Surrogate-model predictions for known or invented materials (not calculations).

formula	symmetry	system	theory	result
(001)-oriented Mn₃Zn₃TcIr surface	P4̄m2, tetragonal	-	ML-r2SCAN	r²SCAN adsorption energy of N -0.66 eV
(0001)-oriented MgNi₂Sn₂ surface	P3̄m1, trigonal	-	ML-RPBE	adsorption energy of atomic hydrogen at the GGA-RPBE level -0.11 eV
(112)-oriented ZrPdGe₂ surface	P4/nmm, tetragonal	-	an ML model of the study of adsorption in HSE06 (starting from r2SCAN+rVV10's structures)	HSE06 adsorption energy of S -1.70 eV
(001)-oriented HfFe₄₀Zn₇ surface	P4̄2m, tetragonal	-	ML-RPBE	adsorption energy of atomic carbon at the GGA-RPBE level 1.83 eV
(111)-oriented CeCr₂PN surface	Cmcm, orthorhombic	-	an ML model of the study of adsorption in HSE06 (starting from r2SCAN's structures)	energy of adsorption of OH from the Heyd–Scuseria–Ernzerhof (HSE06) functional -1.72 eV
Ta2MoPd	Fmmm	(100) surface	ML-RPBE	adsorption energy of atomic hydrogen at the GGA-RPBE level -0.72 eV
Sc2VNi5B2	P4/mbm	(311) surface	ML-RPBE	adsorption energy of atomic hydrogen at the GGA-RPBE level -0.74 eV
(0001)-oriented Pd₂Nb₅Mo₂N₆ surface	R3m, rhombohedral	-	ML-r2SCAN	r²SCAN adsorption energy of H -0.39 eV
(111)-oriented Zn₃Ni₂₀As₆ surface	Fm3̄m, cubic	-	ML-RPBE	DFT-RPBE OH adsorption energy 0.12 eV
Fe3Si	Fm-3m	(110) surface	an ML model of the study of adsorption in HSE06 (starting from r2SCAN+rVV10's structures)	HSE06 adsorption energy of O -0.68 eV
(101̄)-oriented Ta₂₁Ti₇Co₆Sn₇Ge₂₁Rh₁₈ surface	P2₁/m, monoclinic	-	ML-RPBE	adsorption energy of atomic carbon at the GGA-RPBE level 2.00 eV
Hf3CP	Cmcm	(130) surface	an ML model of the study of adsorption in HSE06+D4 (starting from r2SCAN+rVV10's structures)	HSE06-D4 adsorption energy of CO -3.00 eV
(211)-oriented TiNb₃ surface	I4/mmm, tetragonal	-	ML-RPBE	adsorption energy of atomic hydrogen at the GGA-RPBE level -0.86 eV
(110)-oriented Rh₂TiGa surface	C2/m, monoclinic	-	ML-RPBE	adsorption energy of atomic hydrogen at the GGA-RPBE level -0.39 eV
(001)-oriented Pd₂SnTe surface	P2₁/m, monoclinic	-	ML-RPBE	adsorption energy of atomic hydrogen at the GGA-RPBE level 0.22 eV
TaNb2Mn	I4/mmm	(001) surface	ML-r2SCAN	r²SCAN adsorption energy of O -2.65 eV
Y2Hf2W3	C2/m	(31-1) surface	an ML model of the study of adsorption in HSE06 (starting from r2SCAN's structures)	HSE06 adsorption energy of H -1.20 eV
Mn	Im-3m	(110) surface	an ML model of the study of adsorption in HSE06 (starting from r2SCAN+rVV10's structures)	energy of adsorption of CO from the Heyd–Scuseria–Ernzerhof (HSE06) functional -1.75 eV
(100)-oriented Ca₂GeSe₄ surface	Ama2, orthorhombic	-	ML-r2SCAN	r²SCAN adsorption energy of O 0.96 eV
In3Mg4	I4/mmm	(110) surface	ML-RPBE	adsorption energy of atomic hydrogen at the GGA-RPBE level 0.11 eV
(001)-oriented Y₇Sn₃C₂ surface	I4/mmm, tetragonal	-	ML-RPBE	adsorption energy of atomic oxygen at the GGA-RPBE level -1.02 eV
(110)-oriented Ag₂MgSnSe₄ surface	I4̄, tetragonal	-	an ML model of the study of adsorption in HSE06+D4 (starting from r2SCAN's structures)	energy change on carbon adsorption using the HSE06 hybrid functional with Grimme's D4 dispersion 4.47 eV
(001)-oriented TbTm₂Ru₃ surface	P4/mmm, tetragonal	-	an ML model of the study of adsorption in HSE06+D4 (starting from r2SCAN+rVV10's structures)	HSE06-D4 adsorption energy of H₂O -0.90 eV
(010)-oriented In₃AsSe₂ surface	Immm, orthorhombic	-	ML-RPBE	DFT-RPBE COOH adsorption energy 0.33 eV